| crystal | symmetry | system | theory | defect formation energy [eV] |
|---|---|---|---|---|
| rhombohedral Sr$_{35}$Ca$_5$P$_{24}$ | R3 | V$_\text{P}$ (q = 0), P-rich | ML-r²SCAN+rVV10 | 3.59 |
| monoclinic Tb$_4$N$_2$S$_3$ | C2/m | V$_\text{S}$ (q = 0), S-rich | ML-r2SCAN meta-GGA | 4.92 |
| monoclinic CoAuTe$_4$ | P2/m | V$_\text{Co}$ (q = 0), Co-rich | ML-r2SCAN meta-GGA | 1.57 |
| CuCd2MnO4 | I-42m | neutral Cu vacancy, Cu-rich | ML-r2SCAN meta-GGA | 1.07 |
| Ta2MnRh9 | P4/mmm | neutral Rh vacancy, Rh-rich | ML-r2SCAN meta-GGA | 2.38 |
| orthorhombic YNbN$_2$ | Pnma | V$_\text{Y}$ (q = 0), Y-rich | ML-r2SCAN meta-GGA | 4.37 |
| Y5Ni2Si | I4/mcm | neutral Y vacancy, Y-rich | ML-r2SCAN meta-GGA | 1.58 |
| LaGdTi2O7 | Imma | neutral Gd vacancy, Gd-rich | ML-r2SCAN meta-GGA | 12.75 |